Properties predicted by machine learning for known or invented materials (not calculations):

Ba4As2ICl (space group P2/m) by ML-r2SCAN+SOC => conduction-band spin-splitting coefficient α 0.0000 eV Å
C8H2I3NO4Pb (space group P31) by ML-r2SCAN+rVV10 => theoretical minimum κ_L 0.530 W m⁻¹ K⁻¹
aluminum indium gallium nitride Al6In2GaN9 (space group Cc) by ML-r²SCAN => longitudinal e_max 0.96 C m⁻²
intermetallic Ti2Pd3Au6 (space group C2/m) by ML-r²SCAN => C11 242 GPa
As2Te3 (001) with a Li2CN2 (101) overlayer by ML-r2SCAN+rVV10 with HSE06 band edges => electron barrier from As2Te3 into Li2CN2 3.34 eV
SrBr2·6H2O (space group P321) by ML-r2SCAN+rVV10 and r2SCAN => effective LO phonon energy ħω_LO 45.1 meV
lead sulfide PbS3 (space group P21/m) by ML-r2SCAN+rVV10 => vibrational Helmholtz energy A_vib at 50 K 31.3 meV per atom
Ni7PdPt4 (space group Pmmm) by ML-r²SCAN => imaginary part of the dielectric function at 633 nm 23.3
AgCNH2S2 (space group I-42d) by ML-r²SCAN => maximum harvesting FOM (e_31,f)²/(ε_0ε_r) 0.23 GPa
Hg6ScCr(BO3)6 (space group R-3), temp. 300 K by ML-r2SCAN+U => phonon thermal conductivity for a grain size of 100 nm 1.72 W m⁻¹ K⁻¹
copper iron fluoride CuFe2F8 (space group I-42m) by ML-r2SCAN+U => largest on-site spin moment (sphere-integrated) 4.06 μB
MnO2F (space group P4/mmm) by ML-r2SCAN+rVV10 => maximum atomic magnetic moment μ_max 2.69 μB